* F-43m ZnTe(100) on Pnma BaCO3(100): ML-r2SCAN+rVV10 with HSE06 band edges valence offset (film less substrate) 2.99 eV
* tetragonal SmSF (001)/tetragonal Sr4P2O (101) heterojunction: ML-r2SCAN+rVV10 with HSE06 band edges (remark: 4f levels left out) valence offset (film less substrate) -1.97 eV
* rhombohedral NaBiO3 (0001)/trigonal Te (10-10) heterojunction: ML-r2SCAN+rVV10 with HSE06 band edges valence offset (film less substrate) -2.75 eV
* P-3m1 Ag2BaS2(10-11) on Fd-3m Si(111), fit 2: ML-r2SCAN+rVV10 with HSE06 band edges valence offset (film less substrate) -1.06 eV
* P-3m1 TiS2(0001) on I-42d SiO2(001): ML-r2SCAN+rVV10 with HSE06 band edges valence offset (film less substrate) 3.90 eV
* tetragonal Ag2BaGeS4 (001)/cubic GaSb (110) heterojunction: ML-r2SCAN+rVV10 with HSE06 band edges valence offset (film less substrate) -0.93 eV
* rhombohedral Al2O3 (0001)/trigonal BiPO4 (0001) heterojunction: ML-r2SCAN+rVV10 with HSE06 band edges valence offset (film less substrate) 0.13 eV
* P2/c LuTaO4(010) on P-31m CaSb2O6(11-20): ML-r2SCAN+rVV10 with HSE06 band edges valence offset (film less substrate) 0.26 eV
* rhombohedral KNdTe2 (0001)/tetragonal Pb2ZrTiO6 (110) [perovskite (100)] heterojunction: ML-r2SCAN+rVV10 with HSE06 band edges (remark: 4f levels left out) valence offset (film less substrate) 2.02 eV
* Fm-3m NaCl(100) on Fm-3m Mg2Si(110): ML-r2SCAN+rVV10 with HSE06 band edges valence offset (film less substrate) -5.11 eV
* orthorhombic SiSe2 (010)/cubic Ge (111) heterojunction: ML-r2SCAN+rVV10 with HSE06 band edges valence offset (film less substrate) -1.95 eV
* tetragonal ThOS (001)/orthorhombic YCuS2 (100) heterojunction: ML-r2SCAN+rVV10 with HSE06 band edges valence offset (film less substrate) -0.72 eV
* P212121 GeF2(100) on Fm-3m SrTe(100): ML-r2SCAN+rVV10 with HSE06 band edges valence offset (film less substrate) -2.34 eV
* Fm-3m KI(100) on R3m KBrO3(11-20): ML-r2SCAN+rVV10 with HSE06 band edges valence offset (film less substrate) 1.31 eV
* hexagonal LaSeF (0001)/orthorhombic YF3 (101) heterojunction: ML-r2SCAN+rVV10 with HSE06 band edges valence offset (film less substrate) 5.24 eV
* rhombohedral NaBiO3 (0001)/hexagonal MoTe2 (0001) heterojunction: ML-r2SCAN+rVV10 with HSE06 band edges valence offset (film less substrate) -2.08 eV
* orthorhombic Bi2SiO5 (100)/tetragonal Ca3BN3 (110) heterojunction: ML-r2SCAN+rVV10 with HSE06 band edges valence offset (film less substrate) -2.66 eV
* tetragonal Ga2Te5 (100)/RaS (10-10) (P6_3mc) heterojunction: ML-r2SCAN+rVV10 with HSE06 band edges valence offset (film less substrate) -0.31 eV
* C2/c Nb2O5(100) on F-43m InP(110): ML-r2SCAN+rVV10 with HSE06 band edges valence offset (film less substrate) -2.84 eV
* Fd-3m C(110) on Fm-3m GeTe(110): ML-r2SCAN+rVV10 with HSE06 band edges valence offset (film less substrate) -1.38 eV
* Cmcm CaPtO3(001) on F-43m AlSb(110): ML-r2SCAN+rVV10 with HSE06 band edges valence offset (film less substrate) -1.29 eV
* hexagonal Sc2O2S (0001)/monoclinic Y2SiO5 (10-1) heterojunction: ML-r2SCAN+rVV10 with HSE06 band edges valence offset (film less substrate) 1.98 eV
* tetragonal BAsO4 (100)/hexagonal BaNiO3 (10-10) heterojunction: ML-r2SCAN+rVV10 with HSE06 band edges valence offset (film less substrate) -4.70 eV
* cubic CsPbBr3 (110)/cubic BaSe (100) heterojunction: ML-r2SCAN+rVV10 with HSE06 band edges valence offset (film less substrate) 0.44 eV